## monoclinic Sn2TeBi6 (space group C2/m)
ML-r2SCAN+rVV10 results
remark: without LO-TO splitting
highest optical phonon frequency at Γ: 139 1/cm